Estimated by a model fitted to DFT

According to ML-r2SCAN+rVV10, a Pm$\bar{3}$m NbRh$_3$ (111)/R$\bar{3}$m Ti$_5$Al$_2$C$_3$ (0001) junction has a work of separation of 5.2 J/m^2. At the ML-r2SCAN+rVV10 level, a Fm$\bar{3}$m PtIn$_2$ (111)/R$\bar{3}$m RbLuS$_2$ (10$\bar{1}$4) junction (remark: this method failed a lab check: work of separation) shows a work of separation of 0.61 J/m^2. According to ML-r2SCAN+rVV10, an Ag (001) coating on CoSi (110) (remark: this method has passed no lab check, and failed one on pairs that react) has a work of separation of 2.14 J/m^2. At the ML-r2SCAN+rVV10 level, a P4/nmm BaHI (001)/Pm$\bar{3}$m BaZrO$_3$ (100) junction shows a work of separation of 0.26 J/m^2. At the ML-r2SCAN+rVV10 level, a P4/nmm BiOF (001)/Pnma MoO$_3$ (100) junction shows a work of separation of 0.28 J/m^2. According to ML-r2SCAN+rVV10, a Pm$\bar{3}$m TbHg (100)/P2$_1$/m Ir$_4$Si$_5$ (001) junction has a work of separation of 3.64 J/m^2. According to ML-r2SCAN+rVV10, a Pm$\bar{3}$n Mo$_3$Si (100)/I4$_1$/amd WB (001) junction has a work of separation of 4.52 J/m^2. At the ML-r2SCAN+rVV10 level, P4/nmm ZrSiS(001) on I4/mcm Nb5Si3(100) shows a work of separation of 2.16 J/m^2. According to ML-r2SCAN+rVV10, a TiAl (101) coating on PdSi (011) (remark: this method has passed no lab check, and failed one on pairs that react) has a work of separation of 2.96 J/m^2. According to ML-r2SCAN+rVV10, a R$\bar{3}$m MgB$_9$N (0001)/Amm2 BaTiO$_3$ (010) junction has a work of separation of 1.29 J/m^2. At the ML-r2SCAN+rVV10 level, a P6/mmm YGa$_2$ (0001)/I4$_1$md NbAs (001) junction shows a work of separation of 3.44 J/m^2. According to ML-r2SCAN+rVV10, a Pm$\bar{3}$m ScPt$_3$ (110)/F$\bar{4}$3m TiNiSn (110) junction (remark: this method failed a lab check: work of separation) has a work of separation of 4.37 J/m^2. At the ML-r2SCAN+rVV10 level, an Ag (111) coating on C49-type TiSi$_2$ (010) (remark: this method has passed no lab check, and failed one on pairs that react) shows a work of separation of 2.35 J/m^2. At the ML-r2SCAN+rVV10 level, Ca(111) on HfSi2(111) (C49 structure) (remark: this method has passed no lab check, and failed one on pairs that react) shows a work of separation of 2.29 J/m^2. According to ML-r2SCAN+rVV10, a P$\bar{3}$m1 SiTe$_2$ (01$\bar{1}$1)/P6$_3$/mmc Ti (0001) junction has a work of separation of 3.19 J/m^2. According to ML-r2SCAN+rVV10, a P4$_2$/mnm RuO$_2$ (100)/Pm$\bar{3}$m YbIn (100) junction has a work of separation of 3.34 J/m^2.